| formula | method | remark | unrelaxed work of separation [J/m²] |
|---|---|---|---|
| crystalline TaZrC₂ in contact with amorphous ZrO₂ | ML-r2SCAN | a learned potential made the glass | 2.06 |
| HfY in contact with amorphous Al₂O₃, with 4.5 interfacial O atoms per nm² | ML-r2SCAN | a learned potential made the glass | 3.34 |
| Ti₃Zr in contact with amorphous HfSiO₄ | ML-r2SCAN | a learned potential made the glass | 3.21 |
| Ru3Cr on amorphous HfO2 | ML-r2SCAN | a learned potential made the glass | 2.24 |
| crystalline W3Zn on amorphous ZrO2 | ML-r2SCAN | a learned potential made the glass | 2.97 |
| GaOs on amorphous Al2O3 | ML-r2SCAN | a learned potential made the glass | 0.82 |
| CaTi in contact with amorphous HfO₂ | ML-r2SCAN | a learned potential made the glass | 3.20 |
| crystalline YZrN₂ in contact with amorphous ZrO₂ | ML-r2SCAN | a learned potential made the glass | 2.64 |